Crystal  Space group  Case  Theory  Remark  Result
HgK4Se7Si2  P2_1/m  -  ML-r2SCAN  -  hole mass 2.1 m_e
C13H9ClN2O2  P2_1  S incorporated on the O sublattice  ML-r²SCAN with HSE06 band edges  further charges may be stable  transition level above valence band (+1/0) 0.2 eV